At the ML-r²SCAN+rVV10 with HSE06 band edges level, an I_{Te} center in BeZnCdHgTe4 (P-1) (remark: further charges may be stable) shows a (0/−1) charge transition level above the VBM of 1.50 eV. At the ML-r2SCAN meta-GGA level, melt-quenched amorphous Se53Sb28Si10As9 (remark: a learned potential made the glass) shows a static relative permittivity εr of 16.3. At the ML-r2SCAN meta-GGA level, a La5B2Sb3N10(310) slab (P4/mbm) (from the bulk band edges) shows an ionization energy of 3.53 eV. At the ML-r²SCAN+rVV10 level, a MnAs(001) slab (P4/nmm) shows a work function Φ of 5.20 eV. According to ML-r²SCAN+rVV10, a Ru(10-11) contact to 1L-MoS2 has an ideal work of separation (unrelaxed) of 1.86 J/m^2. At the ML-r²SCAN+rVV10 level, cubic C(100) covered by FeSi(100) (remark: this method failed a lab check) shows a work of separation of 4.09 J/m^2. At the ML-r²SCAN+rVV10 with HSE06 band edges level, Rh(111) on Sr-ended SrHfO3(101) (orthorhombic perovskite structure) shows an n-type barrier height of 2.91 eV. At the ML-r2SCAN meta-GGA level, C5H3BrOS (P2_1/c) shows an ε∞ of 3.38.